crystal  theory  remark  work of interfacial separation per unit area [J/m²]
Ti(0001) on fluorite-type PbF$_2$(111)  ML-r2SCAN+rVV10  this method failed a lab check  2.86
Fe(110) on WSi-terminated W5Si3-type W$_5$Si$_3$(110)  ML-r2SCAN+rVV10  this method failed a lab check  4.70
Pd(001) on CuAl2-type Ta$_2$Si(112)  ML-r2SCAN+rVV10  this method failed a lab check  5.00
Re(0001) on fluorite-type CoSi$_2$(111)  ML-r2SCAN+rVV10  this method failed a lab check  4.30
Ti(0001) on rock salt-type ZrN(110)  ML-r2SCAN+rVV10  this method failed a lab check  4.43
CuZn(110) on B-ended TaB2(0001) (aluminium diboride structure)  ML-r2SCAN+rVV10  this method failed a lab check  2.76
Tl(0001) on ruthenium diboride-type RuB$_2$(210)  ML-r2SCAN+rVV10  this method failed a lab check  1.63
Fe(110) on V-terminated A15-type V$_3$Si(001)  ML-r2SCAN+rVV10  this method failed a lab check  4.41
CuAu(101) on fluorite-type PbF$_2$(110)  ML-r2SCAN+rVV10  this method failed a lab check  0.52
CuAu(101) on Hf-terminated aluminium diboride-type HfB$_2$(0001)  ML-r2SCAN+rVV10  this method failed a lab check  4.18
Ni(111) on B-terminated aluminium diboride-type VB$_2$(0001)  ML-r2SCAN+rVV10  this method failed a lab check  4.63
Cr(110) on Si-terminated FeSi-type CoSi(111)  ML-r2SCAN+rVV10  this method failed a lab check  4.11
Tl(0001) on wurtzite-type GaN(10−10)  ML-r2SCAN+rVV10  this method failed a lab check  0.95
Cu(001) on rock salt-type VN(001)  ML-r2SCAN+rVV10  this method failed a lab check  1.88
Ni(001) on TiO2-terminated cubic perovskite-type BaTiO$_3$(001)  ML-r2SCAN+rVV10  this method failed a lab check  2.09
Ga(010) on Si-terminated W5Si3-type W$_5$Si$_3$(110)  ML-r2SCAN+rVV10  this method failed a lab check  2.20
Ag(001) on β-YF3-type YF$_3$(111)  ML-r2SCAN+rVV10  this method failed a lab check  0.49
Sn(100) on Pt-terminated delafossite-type PtCoO$_2$(0001)  ML-r2SCAN+rVV10  this method failed a lab check  4.07
Ag(001) on rock salt-type VC(001)  ML-r2SCAN+rVV10  this method failed a lab check  1.61
AgMg(110) on S-terminated 211 MAX-type Ti$_2$SC(0001)  ML-r2SCAN+rVV10  this method failed a lab check  1.77
Ce(001) on Nb-terminated aluminium diboride-type NbB$_2$(0001)  ML-r2SCAN+rVV10  this method failed a lab check  3.43
Ni(111) on TiSi-ended Ti5Si3(0001) (Mn5Si3 structure)  ML-r2SCAN+rVV10  this method failed a lab check  4.25
Al(111) on ThH2-type Pt$_2$Si(100)  ML-r2SCAN+rVV10  this method failed a lab check  3.01
Ba(110) on MgAl2O4(001) (spinel structure)  ML-r2SCAN+rVV10  this method failed a lab check  0.56